About these data: all values are estimated by a machine-learned model of the named method and are neither calculated nor measured. Some random noise has been added.

The binding energy (energy released when two neutral defects form a neutral pair) for the 1NN complex of substitutional Se on the O site with Pt on the Al sublattice in α-Al2O3, according to ML-predicted HSE06, is about 1.7 eV.
ML-predicted r2SCAN interfacial segregation energy for Cu at an interstitial site at the interface between amorphous Hf0.6Mg0.4O1.6 and Si(001) (remark: an idealized interface; a learned potential made the glass): -0.6 eV.
The ML-predicted HSE06 result for the binding energy of a defect pair in β-Ga2O3 with one La atom in place of a host Ga atom next to Pd occupying one Ga site (remark: all defects neutral) is about 0.8 eV.
Our ML-predicted HSE06 estimate of the pair dissociation energy (energy needed to split the neutral pair into isolated neutral defects) for a defect pair in SiGe (F-43m) with a single Na atom replacing Si next to an extra H atom between lattice sites is about 2.33 eV.
For reference, the ML-predicted r2SCAN+rVV10 film-substrate work of separation (including relaxation, with the impurity remaining on the surface where it is more stable) for Sc2O3(110) (bixbyite structure) covered first with Zr at a coverage of 0.56 ML and then with Rh(001) (remark: this method failed a lab check: a work of adhesion's change between two substrates) is 2.62 J/m².
Checked the ML-predicted HSE06 stepwise interstitial binding energy for an extra Ta atom between lattice sites held at the vacancy-centred SeV cluster in silicon (remark: all defects neutral) and got 3.0 eV.
The ML-predicted HSE06 data give the defect-pair binding energy (all species neutral, positive for attraction) for the first-neighbour pair formed by a substitutional Ge atom and interstitial Cl in Si (Fd-3m) as about 0.28 eV.
At the ML-predicted HSE06 level, the binding energy (separated minus paired, all defects neutral) for substitutional Cl on the As site in the first coordination shell of Mg on the B sublattice in zinc-blende BAs is 3.24 eV.
